Output of a DFT surrogate for possibly hypothetical materials

With ML-r2SCAN+rVV10 with HSE06 band edges, we obtain for monolayer PtSe2 on IrO2(110) (remark: this method failed a lab check) a Schottky barrier Φ<sub>n</sub> of 1.06 eV.
Calculations on ML MoTe<sub>2</sub> in contact with 1T-TaS<sub>2</sub> with ML-r2SCAN+rVV10 with HSE06 band edges (remark: this method failed a lab check) yield a Schottky barrier Φ<sub>n</sub> of 1.16 eV.
With ML-r2SCAN+rVV10 with HSE06 band edges, we obtain for ML GaSe in contact with Td-WTe<sub>2</sub> (remark: this method failed a lab check) a Schottky barrier Φ<sub>n</sub> of 1.26 eV.
With ML-r2SCAN+rVV10 with HSE06 band edges, we obtain for ML Bi<sub>2</sub>Se<sub>3</sub> in contact with Sn(100) (remark: this method failed a lab check) a Schottky barrier Φ<sub>n</sub> of -0.78 eV.